# Output of a DFT surrogate for known or invented materials (not first-principles results)

Task: estimate the ML-r2SCAN+U result for TiSbO3 (No. 161) (remark: without LO-TO splitting).
Answer: highest zone-center phonon 711 cm-1

Task: estimate the ML-r2SCAN with HSE06 band edges result for Mg on Cu's site in BiCuPdSe3 (P212121) (in the growth that favours it most) (remark: further charges may be stable).
Answer: formation energy with Fermi level in mid gap 0.4 eV